ML-r2SCAN+rVV10 predicts that C18H34LuN4O14 (P-1) has a hole mass of 19.7 m_e.

ML-r²SCAN predicts that Cs3Hf2AgW6O24 (R-3m) has a hole mass of 9.1 m_e.

ML-HSE06 with spin-orbit coupling where it matters, averaged at 300 K, over all directions predicts that Al6 Ca2 Ge3 S5 (R3) has a mean hole mass in HSE06 of 0.61 mₑ.

ML-r2SCAN+U gives WMoSiO6 (P42nm) a hole mass of 2.81 m_e.

ML-r²SCAN gives SrZr2O5 (Fddd) a hole mass of 3.02 m_e.

ML-r²SCAN gives Ba1 O6 P2 (C2/m) a hole mass of 3.14 m_e.

ML-r2SCAN+rVV10 gives CH$_{8}$BNaN$_{2}$O (C2/c) a hole mass of 10.2 m_e.

ML-r2SCAN+rVV10 gives At2 Cs4 F3 Nb1 O3 (P$\bar{1}$) a hole mass of 3.4 m_e.

ML-r2SCAN+rVV10 gives F1 Sb1 Se1 (R3m) a hole mass of 0.61 m_e.

ML-r2SCAN+rVV10 predicts that Mg2 Te3 Tl2 (C2/m) has a hole mass of 0.54 m_e.

ML-r2SCAN+rVV10 gives Gd1 O6 Sc3 (R$\bar{3}$m) a hole mass of 1.75 m_e.

ML-r2SCAN+rVV10 gives Rb3BiS3 (P213) a hole mass of 15.6 m_e.

ML-r²SCAN gives Co1 Hf1 K1 S3 (P2$_{1}$/m) a hole mass of 4.0 m_e.

ML-r²SCAN predicts that Cd3 F8 Hg1 (Pm$\bar{3}$m) has a hole mass of 3.5 m_e.

ML-r²SCAN predicts that O12 S3 Sn2 (C2) has a hole mass of 6.6 m_e.

ML-r2SCAN+rVV10 predicts that MgZnSe2 (Pna21) has a hole mass of 1.16 m_e.

ML-r²SCAN gives Cd1 Fe4 H20 Zn3 (C2) a hole mass of 5.1 m_e.

ML-r2SCAN+rVV10 gives C$_{6}$H$_{12}$N$_{2}$O$_{5}$S (P$\bar{1}$) a hole mass of 13.6 m_e.

ML-r2SCAN+rVV10 gives Cl6 K2 Mg1 Sr1 (C2/m) a hole mass of 3.5 m_e.

ML-r²SCAN predicts that Bi3 O7 Ta1 (P$\bar{1}$) has a hole mass of 2.33 m_e.

ML-r2SCAN+rVV10 predicts that Cu1 H4 I1 N3 Sn3 (P$\bar{1}$) has a hole mass of 1.66 m_e.

ML-r²SCAN predicts that Ag1 As1 O3 (R$\bar{3}$) has a hole mass of 2.01 m_e.

ML-r2SCAN, averaged at 300 K, over all directions gives Ca2 O3 Sr1 (C2/m) a mean hole mass of 1.73 mₑ.

ML-r2SCAN+rVV10 gives Ga4H12C8SN10 (Fdd2) a hole mass of 9.8 m_e.

ML-r²SCAN gives Ni4OBr6 (P63mc) a hole mass of 2.65 m_e.

ML-r2SCAN+U gives Au1 O6 Ti2 (C2) a hole mass of 4.2 m_e.

ML-r²SCAN predicts that Hg8 P2 Se7 (P222$_{1}$) has a hole mass of 1.09 m_e.

ML-r2SCAN+rVV10 predicts that Cs6PbCl8 (R-3) has a hole mass of 18.6 m_e.

ML-HSE gives P9 Se17 (P$\bar{1}$) a hole mass of 2.33 m_e.

ML-r2SCAN+rVV10 gives C$_{24}$H$_{14}$F$_{12}$N$_{4}$O$_{8}$Ru$_{2}$ (P$\bar{1}$) a hole mass of 18.7 m_e.

ML-r2SCAN+rVV10, without spin-orbit coupling, averaged at 300 K, over all directions gives Sb1 Se3 Sr1 (P2$_{1}$2$_{1}$2$_{1}$) a mean hole mass of 0.88 mₑ.

ML-r²SCAN predicts that O8 Ru1 S2 Tl1 (R$\bar{3}$) has a hole mass of 12.1 m_e.